Estimates from a network trained on simulations for real and hypothetical materials (not first-principles results):

With ML-r²SCAN, we obtain for triclinic Ga4ScSrO3 (P-1, no. 2) a plasma frequency of 3.4 eV. With ML-r²SCAN, we obtain for monoclinic Rh3Lu8SmC16 (P2/m, no. 10) a formation energy per atom of -0.5 eV/atom. Calculations on a (001)-oriented surface of triclinic Co9Ti4Mg8N3 (P-1, no. 2) with an ML model of the study of adsorption in HSE06+D4 (starting from r2SCAN's structures) yield an E_ads(O) from HSE06+D4 of -1.2 eV. Calculations on orthorhombic Te4Pd26W15 (Ama2, no. 40) with ML-r2SCAN+rVV10 yield a shear modulus G of 52 GPa. With ML-r²SCAN, we obtain for orthorhombic W6MoTc3Ti2C12 (Cmce, no. 64) a shear modulus G of 229 GPa. With ML-r2SCAN+U+rVV10, we obtain for a (010)-oriented surface of orthorhombic PtRaS2 (Cmcm, no. 63) an ionisation energy of 3.3 eV. With ML-r2SCAN+rVV10 with HSE06 band edges, we obtain for Fm-3m BaTe(100) on P63mc ZnO(0001)B, fit 2 a valence band step from ZnO to BaTe of 1.5 eV. Calculations on monoclinic InY7K16Cl40 (Cm, no. 8) with ML-HSEsol yield an estimated Eg of 5.1 eV. Calculations on trigonal AlAcLi2S4 (P3121, no. 152) with ML-r²SCAN yield an estimated Eg of 3.4 eV. Calculations on TiSe2/single-layer PbI2 with ML-r2SCAN+rVV10 yield an unrelaxed separation energy per unit area of 0.2 J/m². With ML-GGA-PBEsol, we obtain for rhombohedral Mo4N5 (R3m, no. 160) a ρ(300 K) of 38 μΩ·cm. With ML-r2SCAN with hybrid band edges, we obtain for the a-Si0.9B0.1S1.95/GaN heterojunction (remark: a learned potential made the glass; this method failed a lab check) a conduction band step from GaN to Si0.9B0.1S1.95 of 2.4 eV. Calculations on Tl(0001)/single-layer WS2 with ML-r2SCAN+rVV10 with HSE06 band edges (remark: this method failed a lab check) yield a Schottky barrier to the conduction band of 0.3 eV. Calculations on a Mo_Nb center in rhombohedral NbTaLi2O6 (R3, no. 146) with ML-HSE (remark: further charges may be stable) yield a charge-state transition level (1+/0) referenced to the VBM of 3.6 eV. Calculations on BaSrGa2Se5 (C2/c) with ML-r2SCAN+rVV10 yield an electron effective mass m* of 0.4 mₑ. With ML-r2SCAN+rVV10, we obtain for a BiTaO4(010) [Pnna]/Si3N4(10-10) [P63/m] junction (remark: this method failed a lab check) a work per unit area to separate the interface into two free surfaces of 2.1 J/m². With ML-r²SCAN, we obtain for tetragonal RhAl6Mg20Sr18S3 (P4/mbm, no. 127) a plasma frequency of 2.1 eV. Calculations on the (11-1) surface of Ba3SiTe3 (C2/c) with ML-r²SCAN yield an ionisation energy of 3.7 eV. Calculations on amorphous Zn63In30W7 oxide with ML-r2SCAN+rVV10 (remark: a learned potential made the glass) yield a Young's modulus of elasticity of 94 GPa. With ML-r²SCAN, we obtain for Ac2SeO6 (Fm-3m) a formation energy per atom of -2.5 eV/atom. With ML-HSE, we obtain for orthorhombic UPO4F (Pnma, no. 62) an electronic contribution to the dielectric constant of 3.0. Calculations on the (001) surface of NdMgGa2 (P4/mmm) with ML-r²SCAN yield a work function Φ of 3.5 eV. Calculations on Al with Re in solid solution (900 K) with ML-r²SCAN yield a free energy change per solute atom on segregation from the bulk to grain boundaries of -0.3 eV. With ML-r2SCAN+rVV10 with HSE06 band edges, we obtain for La2Zr2O7(110) [Fd-3m] contacted by TiN(100) [Fm-3m] (remark: this method failed a lab check) a Schottky barrier to the conduction band of 1.3 eV. Calculations on tetragonal GaCu4Ba2Ge3 (P-4m2, no. 115) with ML-r²SCAN yield a plasma frequency of 4.6 eV. Calculations on a Nb(110) [Im-3m]/MoO2(001) [P42/mnm] junction, coincidence cell 4 with ML-r2SCAN+rVV10 (remark: this method failed a lab check) yield a work per unit area to separate the interface into two free surfaces of 3.7 J/m². Calculations on monoclinic Sc5LiBr12 (C2/m, no. 12) with ML-r2SCAN+U+rVV10 yield an estimated Eg of 0.1 eV. With ML-r²SCAN, we obtain for hexagonal Zn2CuNi6 (P-62m, no. 189) a shear modulus G of 67 GPa. Calculations on K2CdInBi2HS9 (P-1) with ML-r2SCAN+rVV10 yield a mh* of 2.6 mₑ. Calculations on a (110)-oriented surface of monoclinic MgCaGe2O6 (C2/c, no. 15) with ML-r2SCAN+rVV10 yield an ionisation energy of 7.4 eV. Calculations on a Si1−xGex (x = 0.46875)/GaAs heterostructure (substrate: Si(001)) with ML-HSE06 with spin–orbit coupling (remark: this method failed a lab check) yield a valence band step from GaAs to Si0.53125Ge0.46875 of 0.0 eV. With ML-r2SCAN+rVV10, we obtain for W(110)/C54-type TiSi2(111) (remark: this method failed a lab check) a reversible work per unit area to separate the interface into two free surfaces of 4.3 J/m².